Formula	Space group	Case	Functional	Remark	Result
intermetallic Sr₃Au₃Zn₂	#63	-	ML-r²SCAN+rVV10	-	E_form -0.63 eV per atom
Br solute in Ti at 650 K	-	-	ML-DFT (r2SCAN)	-	intergranular segregation free energy -0.54 eV
scheelite-type SrZnF₄	-	substitutional Li impurity at the Sr site	ML-r²SCAN with HSE06 band edges	further charges may be stable	(0/1-) acceptor level above the valence band 2.05 eV
Co4H10N2O2Zn	P21/c	-	ML-r²SCAN+rVV10	-	CBM effective mass 2.9 m₀
ZnO–HfO₂–SnO₂–SiO₂ glass (45 mol% ZnO, 28 mol% HfO₂, 17 mol% SnO₂, 10 mol% SiO₂)	-	-	ML-DFT (r2SCAN)	a learned potential made the glass	static dielectric constant ε0 14.4
Ca₂Cu₃O₅ (calcium copper oxide)	#65	Ca hopping between interstitial positions, ion charge: 2, path: the easiest	ML-r²SCAN on a learned potential's paths	-	diffusion barrier 1.31 eV
intermetallic TaFe₂Mo	#216	(210) slab	ML-DFT (r2SCAN)	-	work function Φ 4.11 eV
SrSn₀.₅Ge₀.₅O₃/AgTaO₃ interface, pseudomorphic on SrTiO₃(001)	-	-	an ML model of a dielectric-dependent hybrid with spin–orbit coupling	this method failed a lab check	VBO (first layer − the second layer) -0.89 eV
intermetallic Y₃Co₅	#63	(041) slab	ML-DFT (r2SCAN)	-	work function Φ 2.95 eV
amorphous S73La27 oxide	-	-	an ML model of a learned potential	-	density ρ 3.65 g/cm3
Ca₂Y₆ScPtO₇	#146	-	ML-DFT (r2SCAN)	-	E_form -2.82 eV per atom
PdPt₃Sc₄O₁₄ (palladium platinum scandium oxide)	#53	-	ML-DFT (r2SCAN)	-	CBM effective mass 1.92 m₀
ordered MgTe₀.₅Se₀.₅	#227	neutral vacancy on the Se sublattice, in the selenium-rich limit	ML-r²SCAN+rVV10	-	formation energy E_f 4.43 eV
Na₄Cu₆Mg₂As₄Te₁₃	#121	(100) slab	ML-DFT (r2SCAN)	-	VBM depth below vacuum 4.61 eV
Ca₂YNbO₆ (calcium yttrium niobium oxide)	#14	Y-on-Nb antisite defect, growth conditions most conducive to defect formation	ML-r²SCAN with HSE06 band edges	further charges may be stable	energy of defect formation with the Fermi level at the gap centre 0.37 eV
K₂Zn₂Mg₂Ge₃O₁₁	#74	-	ML-DFT (r2SCAN)	without LO-TO splitting	highest-frequency Γ mode without LO–TO splitting 831 cm^-1
crystalline MoTaN2 on amorphous Al2O3	-	-	ML-DFT (r2SCAN)	a learned potential made the glass; this method failed a lab check	EWF 4.86 eV
intermetallic CsAu₂Ga₃	#164	-	ML-DFT (r2SCAN)	-	bulk modulus B0 35.1 GPa
Sr(111) on CaF2(110) (fluorite structure)	-	-	ML-r²SCAN+rVV10 with HSE06 band edges	-	ΦBn 1.80 eV
YTiZn	P-62m	neutral Y vacancy, Y-rich	ML-DFT (r2SCAN)	-	formation energy E_f 2.81 eV
Ca11AcP7H4	I-42m	-	ML-DFT (r2SCAN)	-	CBM effective mass 1.54 m₀
La₁₄Sb₁₉Te₃₉Se₂₈ glass (at.%)	-	-	ML-r²SCAN+rVV10	a learned potential made the glass	Young's modulus 24.3 GPa
Sr₃W₂O₉ (strontium tungsten oxide)	#167	-	ML-hybrid DFT (HSE06)	-	high-frequency dielectric constant 3.71
yttrium niobate	#88	substitutional Ni impurity at the Nb site, growth conditions most conducive to defect formation	ML-r²SCAN with HSE06 band edges	further charges may be stable	energy of defect formation with the Fermi level at the gap centre 0.93 eV